Neither calculated nor measured, every value below is a machine-learned model's estimate of what the named method would find. Some random noise has been added.

For reference, the ML-predicted r2SCAN segregation energy (final minus initial energy as the dopant leaves the semiconductor interior for the best interface site) for the Au (fcc)/Si(110) interface with the As-on-Si substitution (remark: an idealized interface) is -1.0 eV.
The segregation energy (best interface site versus semiconductor bulk, negative values favour pile-up) that ML-predicted r2SCAN assigns to Se at a site normally held by Si at the K/Si(001) interface (remark: an idealized interface) is -2.76 eV.
The short answer is that the ML-predicted r2SCAN interface segregation energy for a single Fe interstitial where W meets Si(001) (remark: an idealized interface) is -3.0 eV.
In ML-predicted r2SCAN, the segregation energy (dopant energy at the best interface site minus that inside the semiconductor) associated with an interstitial Cu atom at the boundary between Si(111) and a film of ScPt3 (remark: an idealized interface) is -1.27 eV.
Checked the ML-predicted r2SCAN bulk-to-interface transfer energy (dopant energy at the best interface site minus that in the semiconductor) for a single O interstitial at the Y3Si5 (AlB2 type with ordered vacancies)/Ge(111) interface (remark: an idealized interface) and got -3.2 eV.
For reference, the ML-predicted r2SCAN dopant segregation energy (positive if the dopant prefers the semiconductor interior to every interface site) for the Mo3Ge (A15)/Si(110) interface with S occupying one Si site (remark: an idealized interface) is -2.5 eV.
ML-predicted r2SCAN predicts the dopant segregation energy (positive if the dopant prefers the semiconductor interior to every interface site) for an interface between VGe2 and Si(001) containing substitutional Mg on the Si site (remark: an idealized interface) to be about -2.7 eV.
With exchange and correlation described by ML-predicted r2SCAN, the segregation energy per atom (most stable interface position minus a position inside the semiconductor) for a single Se atom replacing Si at the amorphous Hf0.6Mg0.4O1.6/Si(001) interface (remark: an idealized interface; a learned potential made the glass) is -1.0 eV.
The ML-predicted r2SCAN best-site segregation energy (interface minus semiconductor interior) for S occupying one Ge site at the buried interface of Ru-covered Ge(001) (remark: an idealized interface) is about -2.57 eV.
The entry for substitutional Se on the Ge site placed at the Sn (white tin)-on-Ge(111) interface (remark: an idealized interface) records the ML-predicted r2SCAN segregation energy as -1.9 eV.
Within ML-predicted r2SCAN, the bulk-to-interface transfer energy (dopant energy at the best interface site minus that in the semiconductor) for one vanadium atom in an interstitial position at the interface that Si(111) forms with Ti3Ga (relaxed from COD 1523233) (remark: an idealized interface) comes to -2.68 eV.
The ML-predicted r2SCAN segregation energy per atom (most stable interface position minus a position inside the semiconductor) for the Bi_Si substitutional defect sitting between the Yb3Si5 film and the SiGe(001) surface (remark: an idealized interface) is -1.07 eV.
According to ML-predicted r2SCAN, the interfacial segregation energy for B at an interstitial site at the buried interface of TaSi2 (CrSi2 type)-covered SiGe(110) (remark: an idealized interface) equals -2.8 eV.
